the interface between Cu₃Au(111) and B-ended TiB₂(0001) (aluminium diboride structure) was studied in ML-r2SCAN+rVV10 (remark: this method failed a lab check), where its work of interfacial separation per unit area equals 3.57 J/m^2.

Sr₃Mg₁₅BPt₃Au₁₇ [#49] was studied in ML-DFT-r2SCAN, where its shear modulus μ equals 29.2 GPa.

A Zr substitutional on Ac in AcCl₃ [#176] (in the growth that favours it most) was studied in ML-r2SCAN+rVV10 with HSE06 band edges (remark: further charges may be stable), where its formation energy with the Fermi level at midgap equals 1.16 eV.

Within ML-r2SCAN+rVV10, a (401̄)-oriented Au₃Rh₇Pt₃Ni₇ surface [#12] is found to have a WF of 5.07 eV.